OsSeS [P213] | ML-HSE06 | estimated E_gap: 0.9 eV
monoclinic ordered Ba₀.₃₇₅Sr₀.₆₂₅Si₂ [Pm], vacancy on the silicon sublattice, under the most favorable growth conditions for the defect | ML-r2SCAN with HSE06 band edges (remark: further charges may be stable) | energy of defect formation with the Fermi level at the gap centre: 0.7 eV
tetragonal tricesium antimonide(110) slab [P4₂nm], from the bulk band edges | ML-HSE06 | ionization energy: 2.0 eV
triclinic MgFeV₂O₈ [P1̄] | ML-r2SCAN+U and HSE06 | optical dielectric constant: 5.1
zinc(0001)/monolayer tungsten diselenide contact | ML-r2SCAN+rVV10 | unrelaxed work of separation W_sep: 0.4 J m⁻²
orthorhombic LaTlGeSe₃ [Cmcm] | ML-r2SCAN+rVV10 | hole effective mass m_p*: 0.6 mₑ
triclinic CsK₂LaAmCl₈ [P1] | ML-r2SCAN+rVV10 | hole effective mass m_p*: 31 mₑ
tetragonal VRh₄Zn₂In(102) slab [P4/mmm] | an ML model of the study of adsorption in HSE06+D4 (starting from r2SCAN's structures) | adsorption energy E_ads of CO calculated using HSE06 with the D4 dispersion correction: -2.2 eV
Pd2B2O5 [Pmma] | ML-r2SCAN | static relative permittivity: 7
lanthanum bismuthide (100) [Fm3̄m]/hafnium oxide (001) [P4₂/nmc] interface, fit 2 | ML-r2SCAN+rVV10 (remark: this method failed a lab check) | ideal work of separation (W_sep): 0.8 J m⁻²
triclinic CuNbO₃F(010) slab [P1̄] | ML-r2SCAN+U | ionization energy: 7.7 eV
rhombohedral PtNbC₂ [R3̄m] | ML-r2SCAN | bulk modulus: 287 GPa
amorphous La₂O₃-In₂O₃-WO₃ (molar ratio 79.4:7.5:13.1) | ML-r2SCAN+rVV10 (remark: a learned potential made the glass) | formation energy: -3.5 eV per atom
Ca₃SiO(110) [Pnma]/indium monoselenide (0001) [P6₃/mmc] interface | ML-r2SCAN+rVV10 (remark: this method failed a lab check) | ideal work of separation (W_sep): 0.8 J m⁻²
CeRu2As2 [I4/mmm], (101) surface | ML-r2SCAN | work function: 4.6 eV
Bi(0001) on Sc2Si2O7(111) (thortveitite structure) | ML-r2SCAN+rVV10 with HSE06 band edges | Φ_Bn: 2.4 eV
lithium(100) [Im3̄m]/HfPdSn(110) [F4̄3m] interface | ML-r2SCAN+rVV10 (remark: this method failed a lab check) | ideal work of separation (W_sep): 1.9 J m⁻²
MgS0.5625Se0.3125Te0.125/In0.4375Ga0.5625As on InP(001) | ML-HSE06 + spin-orbit coupling (remark: this method failed a lab check) | conduction-band edge of the second layer above that of the first layer: -1.1 eV
monoclinic KBa₂₄Ce₆I₂₉(201̄) slab [C2/m] | ML-r2SCAN | surface energy per unit area: 0.2 J m⁻²
chromium aluminum carbide (0001) [P6₃/mmc] contact on ScPtSb(100) [F4̄3m] | ML-r2SCAN+rVV10 with HSE06 band edges (remark: this method failed a lab check) | Φ_Bn: 0.9 eV
tetragonal LaCdAs₂(112) slab [P4/nmm] | ML-r2SCAN+rVV10 | work function: 3.8 eV
tetragonal LiCd₂AlS₄ [I4̄2m] | ML-r2SCAN | optical dielectric constant: 4.7
amorphous SiO2/HfO2 with an oxide layer of 50% Be and 50% W | ML-r2SCAN (remark: a learned potential made the glass; this method failed a lab check; the HfO2 is largely crystalline) | ΔV_th: 0.01 V
triclinic SrCuGaTeO₆(100) slab [P1̄] | ML-r2SCAN+U | ionization energy: 4.7 eV